Output of a DFT surrogate (not first-principles results).

[ML-r2SCAN+rVV10] C9H12ClZnN5O6 (P-1): electron effective mass = 9 m0
[ML-DFT (r2SCAN)] PdTl2Cl2F4 (P2_1/c): electron effective mass = 1.5 m0
[ML-DFT (r2SCAN)] SrBaOCl2 (C2/m): electron effective mass = 0.5 m0
[ML-r2SCAN+U] MoOBr3 (P21/c): electron effective mass = 11 m0
[ML-r2SCAN+U] CoScO3 (Pc): electron effective mass = 2.3 m0
[ML-r2SCAN+U] Zn2TiZr2HfCa2O12 (P2_1/c): electron effective mass = 3 m0
[ML-r2SCAN+rVV10] Rh2SiSe5 (P2/m): electron effective mass = 0.6 m0
[ML-r2SCAN+U] Ca2MnZn3F12 (P-1): electron effective mass = 0.5 m0
[ML-DFT (r2SCAN)] SrPtH3 (C2/c): electron effective mass = 0.5 m0
[ML-DFT (r2SCAN)] Na2ZnN4H8 (P-1): electron effective mass = 0.5 m0
[ML-DFT (r2SCAN)] CsSiB3O7 (Pna21): electron effective mass = 0.6 m0
[ML-r2SCAN+rVV10] In4Nb3Rb2I15Cl3 (I4mm): electron effective mass = 5 m0